Estimates from a network trained on simulations for real and hypothetical materials (not simulated directly)

Cmc21 Ge2ON2(110) on Pnma NdGaO3(100)
functional: ML-r2SCAN+rVV10
minimum interfacial distance: 1.79 Å

t-ZrO2(001)/monoclinic ZnV2O6(001) interface
functional: ML-r2SCAN+rVV10
minimum interfacial distance: 1.89 Å

bct In(001)/orthorhombic perovskite GdGaO3(110) interface
functional: ML-r2SCAN+rVV10
minimum interfacial distance: 2.23 Å

rhombohedral Ni3S2(10-11)/cubic MgSe(100) interface
functional: ML-r2SCAN+rVV10
minimum interfacial distance: 2.47 Å

Im-3m Ta(110) on Pnma YCuS2(001)
functional: ML-r2SCAN+rVV10
minimum interfacial distance: 2.43 Å

cubic BaTe(100)/cubic LaN(100) interface
functional: ML-r2SCAN+rVV10
minimum interfacial distance: 3.08 Å

Pm-3m RuAl(111) on Pmmn RuB2(001)
functional: ML-r2SCAN+rVV10
minimum interfacial distance: 2.17 Å

face-centered cubic Pt(111)/chalcopyrite AgInTe2(001) interface
functional: ML-r2SCAN+rVV10
minimum interfacial distance: 2.53 Å